Surrogate-model predictions for known or invented materials.

crystal; theory; remark; n-type Schottky barrier height [eV]
P213 RhSi(110) on Pnma Sr3SiO(100); ML-r²SCAN+rVV10 with HSE06 band edges; this method failed a lab check; 0.76
P6/mmm ScB2(11-20) on Cc Cu2SiSe3(010); ML-r²SCAN+rVV10 with HSE06 band edges; this method failed a lab check; 0.57
P4/mbm V3B2(100) on I41/amd TiO2(101); ML-r²SCAN+rVV10 with HSE06 band edges; this method failed a lab check; 0.16
MgAu(110)/PtF4(110) contact; ML-r²SCAN+rVV10 with HSE06 band edges; this method failed a lab check; 1.11
Ir(110)/4H SiC(10-10) contact; ML-r²SCAN+rVV10 with HSE06 band edges; this method failed a lab check; 1.90
P42/mnm MoO2(001) on I41/amd TiO2(101); ML-r²SCAN+rVV10 with HSE06 band edges; this method failed a lab check; 0.30
Cr3C2(001)/PbTe(110) contact, fit 2; ML-r²SCAN+rVV10 with HSE06 band edges; this method failed a lab check; -0.40
Fm-3m PaAs(100) on Pmn21 AgCu2PS4(010); ML-r²SCAN+rVV10 with HSE06 band edges; this method failed a lab check; 1.30